ML-r²SCAN with hybrid band edges gives amorphous In2Zn2O5 on monolayer WS2 (remark: a learned potential made the glass; this method failed a lab check) a ΔE_c (barrier for electrons) of -0.84 eV.

ML-r²SCAN predicts that iridium dissolved at low concentration in Nb has a dissolution energy from the elemental solute of -1.84 eV.

ML-r²SCAN gives hexagonal Sr3LiLa3B6O17 (#186) a static k value of 12.0.

ML-r²SCAN and r²SCAN+rVV10 predicts that orthorhombic SrAu2TiSe4 (#23) has a static k value of 16.9.

ML-r²SCAN gives the trigonal GeSi2As (0001) surface (#164) a surface energy γ of 0.06 J m⁻².

ML-r²SCAN gives the interface between RhSi and ZnTe (110) an interfacial energy of 1.37 J m⁻².

ML-r²SCAN predicts that non-crystalline (HfO2)0.84(Na2O)0.064(SiO2)0.096 (remark: a learned potential made the glass) has a zero-frequency dielectric constant of 16.1.

ML-r²SCAN predicts that W with Bi in solid solution (450 K) has a ΔG_seg (bulk → GB) of -2.32 eV.

ML-r²SCAN+rVV10 predicts that Ru (0001) on top of Al-terminated Ta2AlC (0001) (211 MAX structure) (remark: this method failed a lab check) has a work of separation W_sep of 4.93 J m⁻².

ML-r²SCAN predicts that amorphous SiO2/HfO2 with an oxide layer of 75% C and 25% Be (remark: a learned potential made the glass; this method failed a lab check; the HfO2 is largely crystalline) has a V_t shift of -0.365 V.

ML-HSE06+SOC predicts that the Cd0.75Zn0.25Te/CdTe heterojunction on a (110) AlSb substrate (remark: this method failed a lab check) has a valence band offset (Zn0.25Cd0.75Te relative to CdTe) of -0.05 eV.

ML-r²SCAN gives non-crystalline (La2O3)0.485(SiO2)0.485(Y2O3)0.03 (remark: a learned potential made the glass) an energy of formation per atom of -3.47 eV atom⁻¹.